crystal & space group & method & result \\
\hline
trigonal Au$_{25}$Si$_9$ & No. 147 & ML-r2SCAN meta-GGA & bare plasma frequency ω$_{pl}$ 3.49 eV \\
hexagonal MnNb$_3$Pd$_3$Zn$_2$ & No. 189 & ML-r2SCAN meta-GGA & bare plasma frequency ω$_{pl}$ 2.72 eV \\
monoclinic AsBa$_2$GaN & No. 11 & ML-r2SCAN, from the Fermi surface & direction-averaged plasma frequency 2.27 eV \\
rhombohedral Al$_3$Co$_2$Pd & No. 166 & ML-r2SCAN meta-GGA & bare plasma frequency ω$_{pl}$ 4.44 eV \\